Machine-learning estimates for known or invented materials

compound  space group  functional  remark  result
Sr5NbAl3O12 (001)  No. 119  ML-r2SCAN  -  E_surf 1.0 J/m^2
ZrS2 monolayer/ZrSiTe  -  ML-r2SCAN+rVV10  -  ideal work of separation (unrelaxed) 0.3 J/m^2
Hf3Si2 deposited on SiGe (110)  -  ML-r2SCAN with HSE06 band edges  this method failed a lab check  Schottky barrier height for electrons 0.6 eV
a-Cu0.58Ti0.42  -  ML-r2SCAN  a learned potential made the glass; the modulus is about 15% above a fully relaxed glass's  tensile modulus 98 GPa
V6PdSn (221)  No. 200  an ML model of the study of adsorption in HSE06+D4 (starting from r2SCAN's structures)  -  adsorption energy ΔE_Cl calculated with HSE06+D4 -2.8 eV
Tm4(Te4O10)(SO4)4  No. 2  ML-r2SCAN+rVV10  4f levels left out  predicted energy band gap 4.3 eV
crystalline Mo3TiC4 on amorphous HfO2  -  ML-r2SCAN  a learned potential made the glass; this method failed a lab check  metal gate effective work function 4.4 eV
FeIrCuPt  No. 119  ML-r2SCAN  -  E_form -0.2 eV per atom